Zr₂NaRb₃P₄O₁₆ (P-1, triclinic) | ML-HSE06 | predicted VBM–CBM gap 6.3 eV
WFr₃F₈ (I-42m, tetragonal) | ML-HSE06 | predicted VBM–CBM gap 3.0 eV
Ba₈SiBi₃O₁₈ (Pca2₁, orthorhombic) | ML-HSE06 | predicted VBM–CBM gap 1.8 eV
FrMnO₄ (I4₁/a, tetragonal) | an ML model of an optimally tuned hybrid with spin-orbit coupling | predicted VBM–CBM gap 5.0 eV
Ca₂Se₃ (R-3, rhombohedral) | ML-G0W0 with spin-orbit coupling | predicted VBM–CBM gap 2.8 eV
Zn3Cd3Se2S4 (P-1) | ML-DD-RSH-CAM with spin-orbit coupling | predicted VBM–CBM gap 2.8 eV
KZn2(HPO4)(PO4) (P-1) | ML-HSE06 | predicted VBM–CBM gap 6.1 eV
PrSbO₄ (I4₁/amd, tetragonal) | ML-GW (G0W0@r²SCAN) (remark: 4f levels left out) | predicted VBM–CBM gap 5.4 eV
ZnMgTe₂ (I-42d, tetragonal) | an ML model of an optimally tuned hybrid with spin-orbit coupling | predicted VBM–CBM gap 3.1 eV
Ti₃Bi₂O₉ (Ima2, orthorhombic) | ML-G0W0 with spin-orbit coupling | predicted VBM–CBM gap 3.7 eV
Rb2SrCdSb2 (Pmc21) | ML-GW (G0W0@r²SCAN) | predicted VBM–CBM gap 1.1 eV
CrBiLi₂Se₄ (Imma, orthorhombic) | ML-HSE06 | predicted VBM–CBM gap 1.4 eV
In2GeTiSe6 (P31m) | ML-HSE06 | predicted VBM–CBM gap 0.8 eV
Sn₆Ni₁₉Li₂O₃₂ (P1, triclinic) | ML-HSE06 | predicted VBM–CBM gap 3.3 eV
NaNdC₂O₆ (Pmc2₁, orthorhombic) | ML-HSE06 (remark: 4f levels left out) | predicted VBM–CBM gap 6.6 eV
NiS₂O₆F₂ (P-3, trigonal) | ML-HSE06 | predicted VBM–CBM gap 6.1 eV